Sr0.65Si0.31Al0.04Ox glass; ML-r2SCAN (remark: a learned potential made the glass); energy of formation: -3.17 eV/atom
Sc35NbSb18P18 in P3m1; ML-r2SCAN; plasma frequency: 1.90 eV
Al17Ca2 in R-3m, (10-11) slab; ML-r2SCAN; electron work function: 3.87 eV
Ca2Hf3S8 in Pbam, (111) slab; ML-r2SCAN; ionisation energy: 5.90 eV
NNiPdSr2 in P4/mmm; ML-r2SCAN; room-temperature resistivity: 15.4 μΩ-cm
CuKSc2Se4 in Cmcm, (010) slab, from the bulk band edges; ML-HSE06; ionisation energy: 2.99 eV
S4SeTeY4 in C2; ML-HSE06; clamped-ion dielectric permittivity ε(∞): 6.02
Bi5SbTe4 in R-3m, (01-12) slab; ML-RPBE; RPBE adsorption energy of H: 0.37 eV
AuCa2Cu9 in Pmmm; ML-r2SCAN; room-temperature resistivity: 6.5 μΩ-cm
O4TiZn2 in I-42d, Cu interstitial (Cu_i); an ML model of the study of a defect (r2SCAN, against HSE06's band edges, with one trapped carrier's self-interaction removed) (remark: further charges may be stable); ΔHf of the defect at EF = E_VBM + Eg/2 in its most favorable growth limit: 1.44 eV
N4Zn4Zr in I4_1/amd; ML-HSE06; predicted band gap Eg: 1.77 eV
film of Ga(010) on sinoite-type Si2N2O(010); ML-r2SCAN+rVV10 with HSE06 band edges; electron injection barrier: 4.04 eV
Mg5MoO30Sr10W4 in P-1, (101) slab, from the bulk band edges; ML-HSE06; ionisation energy: 5.74 eV
SrHf0.25Ti0.75O3–PbHf0.25Ti0.75O3 heterointerface on BaSnO3(001); an ML model of a dielectric-dependent hybrid + SOC (remark: this method failed a lab check); band offset VBM(SrHf0.25Ti0.75O3) − VBM(PbHf0.25Ti0.75O3): -0.69 eV
1L SnS2 in contact with Hf(0001); ML-r2SCAN+rVV10 with HSE06 band edges (remark: this method failed a lab check); electron injection barrier: 1.11 eV
Pt3Sn(111) on Ta2O5(111) (B-type pentoxide structure); ML-r2SCAN+rVV10 with HSE06 band edges; electron injection barrier: 1.54 eV